Estimated by a model fitted to DFT

formula & method & remark & result \\
\hline
I4/mmm TiAl3(001) on F-43m SiC(100) & ML-predicted r2SCAN+rVV10 & this method failed a lab check: work of separation & work per unit area to separate the interface into two free surfaces 4.9 J m⁻² \\
fcc Pb(100) deposited on trirutile MgSb2O6(001) & ML-predicted r2SCAN+rVV10 & this method failed a lab check: work of separation & work per unit area to separate the interface into two free surfaces 1.5 J m⁻² \\
B2 VTc(110) deposited on tetragonal PbClF(001) & ML-predicted r2SCAN+rVV10 & this method failed a lab check: work of separation & work per unit area to separate the interface into two free surfaces 1.1 J m⁻² \\
Sb(0001) in contact with TiC(001) & ML-predicted r2SCAN+rVV10 & this method has passed no lab check, and failed one on pairs that react & reversible work per unit area to separate the interface into two free surfaces 0.7 J m⁻² \\
hexagonal Nb3S4(11-20) deposited on cubic KBr(100) & ML-predicted r2SCAN+rVV10 & this method failed a lab check: work of separation & work per unit area to separate the interface into two free surfaces 0.2 J m⁻² \\
F-43m GaN(110) on I4/m Ga2Te5(101) & ML-predicted r2SCAN+rVV10 & - & work per unit area to separate the interface into two free surfaces 0.7 J m⁻² \\
kagome CoSn(0001) deposited on pyrite-type PdSb2(111) & ML-predicted r2SCAN+rVV10 & - & work per unit area to separate the interface into two free surfaces 2.8 J m⁻² \\
C2/m TiO(20-1) on Fm-3m ZrC(100) & ML-predicted r2SCAN+rVV10 & - & work per unit area to separate the interface into two free surfaces 2.2 J m⁻² \\
Fm-3m Fe3Al(100) on Fm-3m Ni(110) & ML-predicted r2SCAN+rVV10 & - & work per unit area to separate the interface into two free surfaces 4.6 J m⁻² \\
Ag(001) on VSi-ended V3Si(001) (A15 structure) & ML-predicted r2SCAN+rVV10 & this method has passed no lab check, and failed one on pairs that react & reversible work per unit area to separate the interface into two free surfaces 2.6 J m⁻² \\
Pa-3 ZnSe2(100) on I4/mmm Sr2TiO4(001) & ML-predicted r2SCAN+rVV10 & - & work per unit area to separate the interface into two free surfaces 0.4 J m⁻² \\
fcc Pd(111) deposited on orthorhombic Nb2B3(010) & ML-predicted r2SCAN+rVV10 & - & work per unit area to separate the interface into two free surfaces 4.9 J m⁻² \\
tetragonal MoO2(100) deposited on orthorhombic Cu3Sn(100) & ML-predicted r2SCAN+rVV10 & - & work per unit area to separate the interface into two free surfaces 1 J m⁻² \\
tetragonal Nb5Ge3(110) deposited on hexagonal Cr2AlC(0001) & ML-predicted r2SCAN+rVV10 & - & work per unit area to separate the interface into two free surfaces 5 J m⁻² \\
monoclinic TiO(201) deposited on tetragonal Nb5Se4(100) & ML-predicted r2SCAN+rVV10 & - & work per unit area to separate the interface into two free surfaces 1.1 J m⁻² \\
C2/m Ni3Sn4(100) on Pm-3m ErMg(100) & ML-predicted r2SCAN+rVV10 & - & work per unit area to separate the interface into two free surfaces 3.3 J m⁻² \\